Surrogate-model predictions

Compound; Space group; System; Method; Result
Al2O3; R-3c; Pd_int with charge +1, corundum; ML-r2SCAN; migration barrier 1.95 eV
HfO2; -; interstitial C atoms [0], polar orthorhombic; ML-estimated r2SCAN; kinetic barrier to long-range diffusion 1.34 eV